ML-r2SCAN meta-GGA predicts that the CsLa5S8 (11-1) surface [C2/m] has an ionization energy of 5.05 eV.

ML-r2SCAN meta-GGA predicts that the (010) surface of Li4Sn2GeS8 [Pnma] has an ionization energy of 6.30 eV.

ML-r2SCAN+rVV10 predicts that the RbTlGeS3 (010) surface [C2/m] has an ionization energy of 5.12 eV.

ML-r2SCAN meta-GGA predicts that the Li2MnCrO4 (100) surface [C2/m] has an ionization energy of 3.62 eV.